Compound; Symmetry; Case; Method; Remark; Result
Cd3TeSe2; Cc; F dopant on a Se site, Δμ at the growth limit of lowest defect ΔHf; ML-r2SCAN+rVV10 with HSE06 band edges; further charges may be stable; ΔHf (EF = E_VBM + Eg/2) 0.85 eV
crystalline V3OsN4/hafnium oxide interface; -; -; ML-r2SCAN meta-GGA; "a learned potential made the glass; this method failed a lab check"; effective work function (EWF) 4.13 eV